crystal  space group  case  method  result
Sr2BaAu3(001)  P4/mmm  -  ML-r2SCAN meta-GGA  adsorption energy of H by r2SCAN -0.32 eV
Sr3BiO5(001)  P-1  -  ML-r2SCAN meta-GGA  adsorption energy of H by r2SCAN -0.96 eV
SrMg3Ga(100)  P21/m  -  ML-r2SCAN meta-GGA  adsorption energy of H by r2SCAN -0.53 eV
CsSn(100)  Cmcm  -  an ML model of the study of adsorption in HSE06+D4 (starting from r2SCAN's structures)  adsorption energy of H by HSE06+D4 0.37 eV
ScGa2Rh2W(001)  Immm  -  ML-RPBE  adsorption energy of C by RPBE 2.56 eV
orthorhombic EuNiO3 perovskite(102)  -  -  ML-RPBE  adsorption energy of O by RPBE 2.46 eV
Ca2B2O5(001)  P21/c  -  an ML model of the study of adsorption in HSE06+D4 (starting from r2SCAN's structures)  adsorption energy of H2O by HSE06+D4 -0.75 eV
Sc3Zr18Sn19  P4bm  (110) surface  an ML model of the study of adsorption in HSE06 (starting from r2SCAN+rVV10's structures)  adsorption energy of S by HSE06 -3.06 eV